tetragonal Zr4YN4 (110) (I4/m)
functional: ML-r²SCAN+rVV10
vacuum work function: 2.65 eV

orthorhombic AlDy2H2 (061) (Cmcm)
functional: ML-DFT (r2SCAN)
vacuum work function: 3.50 eV

hexagonal Al2Cu4HfCa (11-20) (P-6m2)
functional: ML-DFT (r2SCAN)
vacuum work function: 4.05 eV

orthorhombic Rh8InAl3Ti4 (010) (Pma2)
functional: ML-DFT (r2SCAN)
vacuum work function: 4.46 eV